Neural-network predictions.

ML-r²SCAN+rVV10 run on Fm-3m MgO(100) on Pm-3m TlBr(110) (remark: this method failed a lab check) finished: work of interfacial separation = 0.4 J/m²
ML-r²SCAN+rVV10 run on La4SnPTe2 [P2/m, No. 10] finished: Drude plasma frequency = 2.9 eV
ML-r²SCAN+rVV10 run on LiBOSe [Fmmm] finished: effective mass of electrons = 0.5 m_0
ML-r²SCAN with HSE06 band edges run on ScIr2 on ZnTe(110) (remark: this method failed a lab check) finished: n-SBH = 0.8 eV